1. ordered Hg0.25Mg0.75Se [Pmn2_1]: ML-r2SCAN+rVV10 hole mass 1.38 m_e
2. amorphous Hf93La7 oxynitride with 38% N: ML-r2SCAN+rVV10 (remark: a learned potential made the glass) density 9.70 g/cm³
3. In0.4375Ga0.5625As/In0.9375Al0.0625As0.125P0.875 on GaAs(001): ML-HSE06 + spin-orbit coupling (remark: this method failed a lab check) electron barrier from the first layer into the second 0.22 eV
4. Sr2(NO3)(OH)3 [P-62m]: ML-HSE06 electronic permittivity 2.54
5. GaAs/AlGaAs (18.75% Al) interface on Si0.9375Sn0.0625(001): ML-HSE06 + spin-orbit coupling (remark: this method failed a lab check) electron barrier from the first layer into the second 0.09 eV
6. K4Cd3Cl10 [I4/mmm]: ML-r2SCAN+rVV10 hole mass 1.65 m_e
7. Mg4W3TeO16 [P2], (131)-oriented surface, from the bulk band edges: ML-r²SCAN ionization potential 8.22 eV
8. amorphous Sn0.29Sb0.24Te0.47: ML-r2SCAN+rVV10 (remark: a learned potential made the glass) Young's modulus 25.2 GPa
9. Nb2Fe [I4/mmm], (112)-oriented surface: ML-r²SCAN surface energy 2.53 J/m2
10. TaOCl2 (tantalum oxide dichloride) [C2/m]: ML-r2SCAN+rVV10 formation energy -2.17 eV/atom
11. Ca3LaHf8Sc4 [Pc]: ML-r²SCAN formation energy 0.08 eV/atom
12. BaIn5 [P6/mmm]: ML-r²SCAN resistivity at 300 K 46.2 μΩ cm